| crystal | space group | system | theory | surface energy [J/m²] |
|---|---|---|---|---|
| rhombohedral Sn₂MnSe₄ | #166 | (02-21) facet | ML-r²SCAN+rVV10 | 0.39 |
| tetragonal Ga₂AlY₂ | #127 | (211) facet | ML-r²SCAN | 1.25 |
| monoclinic silver metaborate | #12 | (101) facet | ML-r²SCAN | 0.28 |
| cubic TiLi₃N₂ | #206 | (111) facet | ML-r²SCAN | 0.64 |